These calculated values have been blurred a little, so none is exact

1. Hf0.5Zr0.5O2 in hafnia's polar orthorhombic form, with Hf and Zr in alternate (001) planes, substitutional Y on the Zr sublattice beside a Sr atom occupying a Hf site: approximate HSE06 pair binding energy at total charge -1 -0.05 eV
2. beta-Ga2O3 (space group C2/m), Ge substituting for Ga and a vacancy left by a missing O atom side by side: approximate HSE06 binding energy for E_F pinned at the conduction band's bottom 0.42 eV
3. polar orthorhombic HfO2, Si replacing a Hf atom next to a vacant Hf site: approximate HSE06 (remark: the host may rearrange around Si_Hf–v_Hf(0); v_Hf(0) can rearrange into a lower defect; the host may rearrange around v_Hf(0); v_Hf can rearrange into a lower defect) association energy for Si_Hf(0) + v_Hf(0) → Si_Hf–v_Hf(0) 0.55 eV
4. wurtzite GaN (space group P63mc), nearest-neighbour configuration of substitutional C on the Ga site and the Ca_Ga substitutional defect: approximate HSE06 binding energy for all-neutral constituents 3.95 eV
5. diamond-cubic Ge (space group Fd-3m), Ga_Ge-S_Ge complex: approximate HSE06 binding energy when E_F lies at mid-gap 1.1 eV
6. corundum (Al2O3), nearest-neighbour pair of the C-on-Al substitution and C occupying one O site: approximate HSE06 (remark: a level of C_Al–C_O may be missing) energy released by the reaction C_Al(+1) + C_O(-1) → C_Al–C_O(0) 4.46 eV
7. 3C-SiC, B atom occupying a Si site beside a B atom occupying a C site: approximate HSE06 binding energy of the complex formed via B_C(-1) + B_Si(-1) → B_C–B_Si(-2) -0.7 eV
8. cubic GaAs, As_Ga-As_Ga pair: approximate HSE06 (remark: the host may rearrange around As_Ga–As_Ga(0)) binding energy (positive if they attract) (between neutral defects) 0.52 eV
9. α-quartz SiO2, C on O's site next to interstitial H: approximate HSE06 stabilization energy of the pair in C_O(0) + H_i(-1) → C_O–H_i(-1) 4.06 eV